Estimates for ideal, clean interfaces

monoclinic Pd7Se2(001) with a hexagonal Hf2S(0001) overlayer by estimated r2SCAN+rVV10 → work of separation 4.3 J m⁻²